Machine-learning estimates, not calculations

[ML-estimated HSE06] 4H-SiC, vacant Si site adjacent to Te occupying one Si site: binding energy of the +2 complex = 0.45 eV